Machine-learning estimates, not calculations

* film of cubic TaN(100) on B2 TiRe(100): ML-estimated r²SCAN+rVV10 work of separation per unit area 6.95 J/m²
* Pnnm PtGe2(010) on P41212 Ti5Si4(001): ML-estimated r²SCAN+rVV10 work of separation per unit area 2.54 J/m²
* film of tetragonal V8N(110) on cubic LaP(100): ML-estimated r²SCAN+rVV10 (remark: this method failed a lab check: work of separation) work of separation per unit area 2.8 J/m²
* film of B2 HoMg(100) on rhombohedral LaAlO3(01-12): ML-estimated r²SCAN+rVV10 (remark: this method failed a lab check: work of separation) work of separation per unit area 2.2 J/m²
* P-3m1 Sm2O2Se(01-11) on R-3m KLuS2(10-11): ML-estimated r²SCAN+rVV10 work of separation per unit area 0.58 J/m²
* film of D03 Fe3Al(110) on bcc Mo(100): ML-estimated r²SCAN+rVV10 work of separation per unit area 4.39 J/m²
* film of C15 HfMo2(100) on tetragonal HfH2(101): ML-estimated r²SCAN+rVV10 work of separation per unit area 3.21 J/m²
* lithium niobate-structured LiTaO3(10−10)–Cu3Au(111) interface: ML-estimated r²SCAN+rVV10 (remark: this method failed a lab check: a work of adhesion's change between two substrates) interface separation energy 0.85 J/m²
* film of fcc Rh(110) on β-W(100): ML-estimated r²SCAN+rVV10 work of separation per unit area 5.89 J/m²
* P63/mmc Cd(0001) on P63/mmc Hf2S(0001): ML-estimated r²SCAN+rVV10 work of separation per unit area 2.38 J/m²
* film of orthorhombic Ag3PSe4(010) on monoclinic Zn3Mo2O9(001): ML-estimated r²SCAN+rVV10 work of separation per unit area 0.37 J/m²
* film of hexagonal V2AlC(0001) on hexagonal Hf5Si3(0001): ML-estimated r²SCAN+rVV10 work of separation per unit area 4.62 J/m²
* film of body-centered tetragonal In(101) on cubic SrHg(111): ML-estimated r²SCAN+rVV10 work of separation per unit area 1.33 J/m²
* P6/mmm NbB2(10-11) on P4/mbm V3B2(100): ML-estimated r²SCAN+rVV10 work of separation per unit area 4.39 J/m²
* R-3c Ti2O3(11-20) on R-3m MgCN2(11-20): ML-estimated r²SCAN+rVV10 (remark: this method failed a lab check: work of separation) work of separation per unit area 0.89 J/m²
* film of cubic CoSi(100) on orthorhombic P(010): ML-estimated r²SCAN+rVV10 (remark: this method failed a lab check: work of separation) work of separation per unit area 1.33 J/m²
* film of hexagonal Mg(0001) on cubic ScN(100): ML-estimated r²SCAN+rVV10 (remark: this method failed a lab check: work of separation) work of separation per unit area 0.76 J/m²
* film of hexagonal MnBi(10-10) on cubic Mo3Ga(110): ML-estimated r²SCAN+rVV10 work of separation per unit area 2.91 J/m²
* AgMg(110) on Ga2O3(0001) (corundum structure): ML-estimated r²SCAN+rVV10 (remark: this method failed a lab check: a work of adhesion's change between two substrates) interface separation energy 2.21 J/m²
* WC-terminated ζ-Fe2N-structured W2C(110)–CoAl(110) interface: ML-estimated r²SCAN+rVV10 (remark: this method has passed no lab check, and failed one on pairs that react) interface separation energy 3.8 J/m²
* film of cubic YPt3(100) on rock-salt InTe(100): ML-estimated r²SCAN+rVV10 work of separation per unit area 2.09 J/m²
* Ir(111) on SrMoO4(112) (scheelite structure): ML-estimated r²SCAN+rVV10 (remark: this method failed a lab check: a work of adhesion's change between two substrates) interface separation energy 0.82 J/m²
* Pm-3m ZrRu(110) on P63/mmc NbSe2(0001): ML-estimated r²SCAN+rVV10 work of separation per unit area 2.33 J/m²
* P4/mbm V3B2(110) on R-3m RbDyO2(0001): ML-estimated r²SCAN+rVV10 (remark: this method failed a lab check: work of separation) work of separation per unit area 0.69 J/m²
* Ti-terminated orthorhombic perovskite-structured CaTiO3(010)–RuAl(110) interface: ML-estimated r²SCAN+rVV10 (remark: this method failed a lab check: a work of adhesion's change between two substrates) interface separation energy 1.75 J/m²
* film of cubic BaSnO3(100) on tetragonal MgSiAs2(001): ML-estimated r²SCAN+rVV10 work of separation per unit area 1.74 J/m²
* film of orthorhombic NbB(111) on cubic Sc3InN(110): ML-estimated r²SCAN+rVV10 work of separation per unit area 2.79 J/m²
* film of zinc-blende ZnTe(110) on pyrochlore Gd2Sn2O7(110): ML-estimated r²SCAN+rVV10 work of separation per unit area 0.39 J/m²
* scheelite-structured LiYF4(101)–Y(0001) interface: ML-estimated r²SCAN+rVV10 (remark: this method failed a lab check: a work of adhesion's change between two substrates) interface separation energy 0.85 J/m²
* film of TiSi2(021) (Cmcm) on B2 YAg(110): ML-estimated r²SCAN+rVV10 work of separation per unit area 2.81 J/m²
* film of hexagonal Mg(10-11) on tetragonal MgH2(100): ML-estimated r²SCAN+rVV10 (remark: this method failed a lab check: work of separation) work of separation per unit area 0.71 J/m²
* film of hexagonal V2AlC(0001) on tetragonal FePt(100): ML-estimated r²SCAN+rVV10 work of separation per unit area 5.22 J/m²